ML-r²SCAN with hybrid band edges predicts that Tb2Zn2O5 on a Si substrate (remark: a learned potential made the glass; this method failed a lab check; 4f levels left out) has an electron barrier of 0.50 eV.